Estimates for ideal, clean interfaces

Formula; Functional; Remark; W_sep [J/m²]
P63/mmc WSe2(0001) on C2/m HgCdO2(010); surrogate r²SCAN+rVV10; -; 0.42
P6/mmm YB2(10-10) on P6/mmm NbAu2(10-11); surrogate r²SCAN+rVV10; -; 3.94
P63/mmc InGaO3(0001) on Fm-3m Rb2Te(111); surrogate r²SCAN+rVV10; -; 0.51
Rh(001) on TaN-ended TaN(0001) (ε-TaN structure); surrogate r²SCAN+rVV10; this method has passed no lab check, and failed one on pairs that react; 3.25
CoPt (100) grown on KLaO2 (10-14); surrogate r²SCAN+rVV10; this method failed a lab check: work of separation; 1.59
I4/mmm Ba2ZrS4(001) on Fm-3m LiBr(100); surrogate r²SCAN+rVV10; -; 0.34
I4/mmm In(001) on Pnma GdGaO3(100); surrogate r²SCAN+rVV10; this method failed a lab check: work of separation; 0.58
TiAl3 (001) grown on V3Ge (110); surrogate r²SCAN+rVV10; -; 4.26
Pt (111) grown on TiSi2 (010) (Cmcm); surrogate r²SCAN+rVV10; -; 4.93
I4/m Ta4N5(100) on Im-3m Cr(100); surrogate r²SCAN+rVV10; -; 3.04
Im-3m Cs(100) on P42/mnm RuO2(100); surrogate r²SCAN+rVV10; -; 1.88
Ni3B (001) grown on SrIn2O4 (101); surrogate r²SCAN+rVV10; this method failed a lab check: work of separation; 1.77
Pm-3m RuAl(110) on Pm-3m Ti3InN(100); surrogate r²SCAN+rVV10; -; 4.19
Ta2C (0001) grown on RuB2 (100); surrogate r²SCAN+rVV10; -; 5.25
TaRu (101) grown on TaB (111); surrogate r²SCAN+rVV10; -; 5.21
TiSi2 (010) (Cmcm) grown on Co2FeAl (111); surrogate r²SCAN+rVV10; -; 4.86
PtSi (101) grown on Ba2ZnBi2 (011); surrogate r²SCAN+rVV10; this method failed a lab check: work of separation; 1.81
Pa (101) grown on CaIn2P2 (0001); surrogate r²SCAN+rVV10; this method failed a lab check: work of separation; 2.42
Fd-3m Lu2Ti2O7(110) on P4mm BaTiO3(100); surrogate r²SCAN+rVV10; -; 1.18
I-42d CuGaSe2(101) on Pnnm FeSe2(101); surrogate r²SCAN+rVV10; -; 0.46
Rb2PtCl6 (110) grown on ZrS3 (001); surrogate r²SCAN+rVV10; -; 0.17
YMg (100) grown on Ag (110); surrogate r²SCAN+rVV10; -; 2.48
Cu (100) grown on ScNi2 (111); surrogate r²SCAN+rVV10; -; 3.82
YScO3 (100) grown on ilmenite-type CaSnO3 (10-14); surrogate r²SCAN+rVV10; -; 2.31
Sb (0001) on lithium niobate-type LiTaO3 (11−20); surrogate r²SCAN+rVV10; this method failed a lab check: a work of adhesion's change between two substrates; 0.34
P21/m TiS3(001) on C2/c BiVO4(010); surrogate r²SCAN+rVV10; -; 0.28
TaB2 (0001) grown on LaGaO3 (100); surrogate r²SCAN+rVV10; this method failed a lab check: work of separation; 2.92
Al (001) on zabuyelite-type Li2CO3 (001); surrogate r²SCAN+rVV10; this method failed a lab check: a work of adhesion's change between two substrates; 0.31
P63/mmc Nb2AlC(0001) on Pm-3m YbPd(111); surrogate r²SCAN+rVV10; -; 3.58
Co2MnGa (110) grown on AlF3 (11-20); surrogate r²SCAN+rVV10; this method failed a lab check: work of separation; 0.59
cubic GaN (110) grown on KO (111); surrogate r²SCAN+rVV10; -; 0.46
Pnnm NiSb2(010) on P6/mmm NbB2(10-11); surrogate r²SCAN+rVV10; -; 1.31